ML-HSE predicts that Li on the Zn site in Sr$_2$HfTiZn$_6$N$_8$ in #12 (remark: further charges may be stable) has an E(0/1-) - E$_{VBM}$ of 0.14 eV.

ML-HSE predicts that amorphous germanium-silicon-antimony-selenium-sulfur (26 at.% Ge, 6 at.% Si, 4 at.% Sb, 11 at.% Se and 53 at.% S) (remark: a learned potential made the glass) has an estimated band gap excluding tail states of 2.77 eV.

ML-r²SCAN predicts that Cs$_3$Na$_{10}$Zn$_6$Sn$_5$P$_{15}$ in #216 has a mean κ$_{lat}$ at 300 K with no phonon–isotope scattering (r2SCAN phonon BTE) of 1.03 W/mK.

ML-r²SCAN gives the (110) CuAlTeSe surface in #24 an ionization potential of 5.30 eV.

ML-r2SCAN+rVV10 predicts that Ag$_2$CrS$_4$ in #121 has a formation energy from the elements of -0.29 eV/atom.

ML-r²SCAN predicts that the (010) Ag$_3$HP$_2$O$_7$ surface in #20 (from the bulk band edges) has an ionization potential of 6.26 eV.

an ML model of a learned potential predicts that amorphous Sb19Si21Ge12Te35Se13 has a mass density (ρ) of 4.73 g/cm3.

ML-r²SCAN predicts that the (310) SrIn$_8$Zn$_4$ surface in #139 has a work function Φ of 3.85 eV.

ML-HSE gives Ca vacancy in CaGeN2 in P212121 (remark: further charges may be stable) an E(1+/0) - E$_{VBM}$ of 0.57 eV.

ML-r2SCANh gives ZnGa$_{18}$P$_{18}$S in #1 an electronic contribution to the dielectric constant of 8.7.

ML-r²SCAN predicts that YIn$_6$Ga$_{28}$P$_2$ in #10 has an estimated band-gap energy of 0.00 eV.

ML-r2SCAN+rVV10 with HSE06 band edges gives the tetragonal WSi$_2$(110)/tetragonal HfO$_2$(101) contact (remark: this method failed a lab check) an n-type barrier height of 2.29 eV.